Approximate values: calculated results with some random noise added.

The approximate r²SCAN functional places the upper bound on the migration barrier (in all three dimensions) for H migration by the interstitial mechanism in SiC (P63mc, 4H, charge -1) at about 3.26 eV.
For C hopping between interstitial positions in lanthanum oxide (No. 164, hexagonal, 2- charge state), approximate r²SCAN gives the upper bound on the migration barrier (in all three dimensions) as about 2.68 eV.
The approximate r²SCAN upper bound on the migration barrier (in all three dimensions) for vacancy-assisted diffusion of substitutional Al on La sites in lanthanum oxide (No. 164, hexagonal, 3- charge state) (remark: The lowest form's or the saddle's largest moves, in the smaller cell and then in HSE06, add up to over 0.8 Å, so HSE06's value is less sure) is about 2.19 eV.
Estimated upper bound on the migration barrier (in all three dimensions) for In migration by the interstitial mechanism in HfZrO4 (Pc, ordered ferroelectric, charge +1) (approximate r²SCAN): 1.79 eV.
Based on approximate r²SCAN, the upper bound on the migration barrier (within the (0 0 1) plane) for In migration by the vacancy mechanism in Ga2O3 (C2/m, β-phase, on Ga's site, paired with a vacancy of Ga, charge -3) (remark: The r2SCAN search in the smaller supercell gave a path whose top lies 0.4 eV above this path's highest saddle in that same cell) is estimated at about 2.48 eV.
The predicted upper bound on the migration barrier (within the (0 0 1) plane) for K migration by the interstitial mechanism in InGaAs2 (P-4m2, ordered zinc-blende, charge +1), using approximate r²SCAN, is 0.80 eV.
For reference, the approximate r²SCAN upper bound on the migration barrier (in all three dimensions) for Ni migration by the interstitial mechanism in AlN (P63mc, wurtzite, charge +2, unpaired electrons: 2) is 1.80 eV.
Using approximate r²SCAN, we find that the upper bound on the migration barrier (in all three dimensions) for K hopping between interstitial positions in beryllium oxide (No. 186, wurtzite, 1+ charge state) is about 1.02 eV.
Approximate r²SCAN predicts the upper bound on the migration barrier (within the (0 1 0) plane) for F hopping between interstitial positions in HZO (No. 7, ordered ferroelectric, 1- charge state) to be about 1.4 eV.
Result for F hopping between interstitial positions in tin monoxide (No. 129, tetragonal, 1- charge state), approximate r²SCAN level, upper bound on the migration barrier (in all three dimensions): 1.0 eV.
With approximate r²SCAN, the upper bound on the migration barrier (in all three dimensions) for Ru migration by the interstitial mechanism in Al2O3 (R-3c, corundum, charge +2) (remark: At the highest saddle the closed shell isn't the lowest electronic state) is about 4.87 eV.
